According to ML-r²SCAN, SrBa<sub>2</sub>Cs<sub>2</sub>O<sub>4</sub> (P3m1) (at a temperature of 300 K) has a lattice thermal conductivity κ<sub>l</sub> in the absence of isotopic disorder of 1.59 W m⁻¹ K⁻¹.
At the ML-GGA-PBEsol level, PbRu<sub>7</sub>Ir<sub>7</sub>Ga<sub>7</sub>InHf<sub>7</sub> (Pm) shows a resistivity ρ at 300 K of 29.1 μΩ-cm.